Formula & Symmetry & System & Method & Remark & Result \\
\hline
LiMnV$_{2}$CuTe$_{6}$ & P3m1 & (01$\bar{1}$2) surface plane & ML-BEEF-vdW, on RPBE's structures & - & adsorption energy of CO by BEEF-vdW -0.72 eV \\
Ga in Cu at 850 K & - & - & ML-r2SCAN & - & free energy of segregation to grain boundaries -0.22 eV \\
Sc$_{3}$AuAl$_{3}$Sn$_{2}$ & Fm$\bar{3}$m & - & ML-r2SCAN & - & plasma frequency 3.36 eV \\
cubic Ge(100)/cubic Ge(111) heterointerface, fit 3 & - & - & ML-r²SCAN+rVV10 with HSE06 band edges & - & valence offset (film less substrate) -0.01 eV \\
Ba9Li6PuPa2Se12S6 & C2/m & - & ML-HSE06 & - & predicted band gap 1.70 eV \\
La2OSe2 & Cmc21 & - & ML-HSE06 & - & predicted band gap 2.66 eV \\
interface between Ti$_{3}$Zr and a-HfO$_{2}$, with 4.5 O/nm² at the interface & - & - & ML-r2SCAN & a learned potential made the glass & unrelaxed work of separation 3.79 J/m² \\
CuSbTe & C2/m & (201) surface plane & ML-r2SCAN & - & work function 4.70 eV \\
Hf$_{9}$Co$_{2}$SiBiAs$_{5}$ & Cm & - & ML-r2SCAN & - & predicted band gap 0.00 eV \\
Pa$_{3}$H$_{5}$SeBr$_{24}$ & C2 & at 300 K & ML-r²SCAN+rVV10 & - & isotopically pure lattice thermal conductivity 0.278 W/(m K) \\
Ca$_{3}$SnO & Pm$\bar{3}$m & (111) surface plane & ML-r2SCAN & - & work function 3.53 eV \\
amorphous Li$_{2}$O–Ta$_{2}$O$_{5}$ (62 mol% Li$_{2}$O, 38 mol% Ta$_{2}$O$_{5}$) & - & - & ML-r²SCAN with HSE06's shift & a learned potential made the glass; this method failed a lab check & predicted Tauc gap 4.89 eV \\